Note that the room-temperature ML-estimated C_33 of TaC2 is 490 GPa.

Note that the room-temperature ML-estimated C_33 of YbIn2 is 75 GPa.